Machine-learning estimates, not calculations

## Pt(110)/LaRh(010)
ML-r2SCAN+rVV10 results
interfacial work of separation: 4.1 J/m2